Estimated by a model fitted to DFT

Calculations on the C–Ca complex (Cᵢ–Ca(Hf)) in baddeleyite-type HfO₂ with surrogate HSE (remark: shallow levels aren't counted) yield a transition level ε(-2/-3) measured from the VBM of 4.19 eV.

Calculations on the Mn–H complex (Mnᵢ–Hᵢ) in m-ZrO₂ with surrogate HSE yield an Eb (Hᵢ⁺¹ + Mnᵢ⁰ ⇌ (Hᵢ-Mnᵢ)⁺¹, isolated defects minus complex) of 0.28 eV.

Calculations on Mn on Al's site next to Sc on Al's site in theta-Al2O3 (space group C2/m) with estimated HSE (remark: shallow levels aren't counted) yield a transition level ε(+2/+1) measured from the VBM of 0.55 eV.

With estimated HSE, we obtain for the F–B complex (F(C)–B(Si)) in 4H-SiC (space group P6₃mc, No. 186) an Eb (B(Si)⁻¹ + F(C)⁺³ ⇌ (B(Si)-F(C))⁺², isolated defects minus complex) of 3.14 eV.

With ML-estimated HSE, we obtain for the Ca–As complex (Ca(Si)–As(Si)) in diamond cubic Si (space group Fd-3m, No. 227) an Eb (As(Si)⁺¹ + Ca(Si)⁻¹ ⇌ (As(Si)-Ca(Si))⁰, isolated defects minus complex) of 1.15 eV.